Surrogate-model predictions

## cubic diamond (C), Sn on C's site next to interstitial Mn
ML-predicted HSE06 results
binding energy (positive if they attract) (Sn_C(0) + Mn_i(+2) → Sn_C–Mn_i(+2)): 0.63 eV

## α-quartz SiO2, S in place of one O atom beside Li substituting for Si
ML-estimated HSE06 results
binding energy for E_F pinned at mid-gap: 3.84 eV

## wurtzite GaN in P63mc, Re_Ga-Li_i pair
ML-HSE06 results
binding energy associated with Re_Ga(+1) + Li_i(+1) → Re_Ga–Li_i(+2): -0.34 eV

## diamond cubic Si, Pd on Si's site next to Se on Si's site
ML-estimated HSE06 results
remark: shallow levels aren't counted
E(+1/0) − E_VBM: 0.71 eV

## HfO2 in Pca21, substitutional zirconium on the hafnium sublattice beside a calcium atom occupying a hafnium site
surrogate HSE06 results
binding energy (positive if they attract) (Ca_Hf(0) + Zr_Hf(0) → Ca_Hf–Zr_Hf(0)): 0.07 eV

## zinc-blende SiC, Cl at a site normally held by Si immediately neighbouring one As atom in place of a host C atom
ML-HSE06 results
complex binding energy, As_C(+1) + Cl_Si(0) → As_C–Cl_Si(+1): 1.08 eV

## B3 AlAs, Ge on the Al sublattice and C occupying one As site on neighbouring sites
ML-predicted HSE06 results
binding energy of the pair in charge state 0: 0.48 eV

## LiTaO3, 0 state of the interstitial Si atom, rhombohedral
ML-r2SCAN results
migration barrier: 1.06 eV

## bixbyite Sc2O3, one H atom in an interstitial position immediately neighbouring Nb on the Sc sublattice
ML-predicted HSE06 results
binding energy of the +1 complex: 1.33 eV

## bixbyite In2O3, nearest-neighbor pair of a Sr_In substitution and S in place of one O atom
ML-estimated HSE06 results
charge-neutral pair binding energy: 1.14 eV

## InP in F-43m, vanadium migration by the interstitial mechanism, zinc-blende, charge +1
estimated r2SCAN results
migration barrier: 1.01 eV

## InGaZnO4 in P2/m, B_In-N_O pair, an ordered alloy
ML-predicted HSE06 results
association energy for B_In(0) + N_O(+3) → B_In–N_O(+3): 2.08 eV

## β-Si3N4, extra Na atom between lattice sites with the Sn_Si substitutional defect as its nearest neighbour
ML-HSE06 results
binding energy of the +1 complex: 0.14 eV

## zinc-blende ZnS, interstitial Zn beside Ti on the Zn site
surrogate HSE06 results
remark: shallow levels aren't counted
+3/+2 level relative to the VBM: 0.71 eV

## sinoite (Si2N2O), Be substituting for Si next to Mg on the Si site
ML-estimated HSE06 results
complex binding energy with E_F at the valence band's top: 1.52 eV

## monoclinic ZrO2, In on Zr's site next to Si on Zr's site
surrogate HSE06 results
binding energy associated with In_Zr(-1) + Si_Zr(+1) → In_Zr–Si_Zr(0): 0.6 eV